Rough figures, taken from calculations and perturbed at random.

Density functional theory with approximate r2SCAN (Ansatz, on a learned potential's structure, grain ang: 15, mesh ang: 45, relaxed ang: 10) puts the segregation energy per point defect for a Σ5(210) Mo GB with O_Mo at the compressed site at -3.26 eV.
Checked the approximate r2SCAN+rVV10 with HSE06 band edges p-type Schottky barrier height for YNi₂(110) [Fd3̄m]/Sb₂Se₃(100) [Pnma] (remark: this method failed a lab check: a barrier's change between two metals on one substrate) and got about 0.89 eV.
For a Ga–vacancy defect pair (GaSn–VO) in cassiterite (tin(IV) oxide), the pair binding energy (EF at the VBM, > 0 is attractive) expected from approximate HSE is 0.75 eV.
Question: For the TiSi/Si(100) interface, with N segregated at the interface (remark: this method failed its lab check), what is the n-type Schottky barrier height in approximate r2SCAN with HSE06 band edges? Answer: 0.65 eV.
The table lists the approximate HSE06 + SOC CBM of In₀.₂₅Al₀.₇₅N relative to Al₀.₁₂₅Ga₀.₈₇₅N for the interface of AlₓGa₁₋ₓN (x = 0.125) with InₓAl₁₋ₓN (x = 0.25) grown on GaN(0001) as -0.12 eV.
For the segregation energy per point defect of a (101̄2) grain boundary in ruthenium with sulfur occupying interstitial position 1, approximate r2SCAN (VASP, on a learned potential's structure, cutoff ev: 450, mesh ang: 32, semicore: True) yields -1.1 eV.
The approximate r²SCAN number for the pair binding energy (Pt_Si⁰ + Se_Si²⁺ -> (Pt_Si-Se_Si)²⁺, > 0 is attractive) of a Pt–Se defect pair (PtSi–SeSi) in elemental silicon is about 1.05 eV.
Estimated p-type Schottky barrier height for the Y/SiGe(110) interface (approximate r2SCAN with HSE06 band edges): 0.14 eV.
The approximate r2SCAN+rVV10 with HSE06 band edges functional places the VBM of InGaO₃ relative to RbBr for InGaO₃(101̄2) [P6₃/mmc] on RbBr(100) [Fm3̄m] at about -1.58 eV.
